Formula & Method & Specific interfacial energy [J/m^2] \\
\hline
Mo on AlGaN$_2$(000-1) & ML-r²SCAN & 1.45 \\
PtSn on ZnSe(110) & ML-r²SCAN & 1.07 \\
V3Si on BAs(110) & ML-r²SCAN & 1.13 \\
Ti$_2$Pd$_3$ on InGaP$_2$(110) & ML-r²SCAN & 0.12 \\
Hf$_2$Si on CdSe(0001) & ML-r²SCAN & 0.00 \\
CaSi on AlGaSb$_2$(001) & ML-r²SCAN & -0.24 \\
Rh$_2$Si on AlGaN$_2$(000-1) & ML-r²SCAN & 2.15 \\
HfNi$_2$Si$_2$ on CdSe(0001) & ML-r²SCAN & 0.59 \\
PdGa$_5$ on 3C-SiC(110) & ML-r²SCAN & 1.71 \\
VN on ZnO(0001) & ML-r²SCAN & -0.84 \\
HfMo$_2$ on InGaP$_2$(001) & ML-r²SCAN & -0.12 \\
YAg on InP(001) & ML-r²SCAN & -1.62 \\
YAs on GaN(0001) & ML-r²SCAN & 1.43 \\
TaNi2 on BeTe(001) & ML-r²SCAN & 1.36 \\
TaRh$_3$ on Si(001) & ML-r²SCAN & -0.60 \\
ZrOs on Si(001), with Zn segregated at the interface & ML-r²SCAN & 0.72 \\